Estimates, from a fitted model

For each compound: ML-estimated thermal conductivity [W m⁻¹ K⁻¹]; ML-estimated Debye temperature θ_D [K]
HYbW$_{2}$O$_{8}$ | 3.3 368
GdSbS$_{2}$O | 1.8 247
Si$_{2}$Ru | 17 600
Cd$_{6}$BeNaSb$_{5}$ | 0.9 158
SrSn$_{0.98}$Ge$_{0.02}$S$_{3}$ | 0.9 283
NiCe2O4 | 3.0 389
Na$_{0.03}$Li$_{0.97}$GaS$_{2}$ | 6.8 353
EuAl₂As₂ | 6.0 305
Zr0.46Mo0.54CrSb | 3.6 333
K$_{0.95}$Rb$_{0.05}$AuI$_{4}$O$_{12}$ | 1.1 205
ZnN | 8 447
AsCl$_{5}$ | 1.3 149
PdNbSi$_{2}$ | 14 420
NaGd(WO4)2 | 2.9 326
Na4I2O9 | 2.2 363
VNa$_{3}$Se$_{4}$ | 0.8 173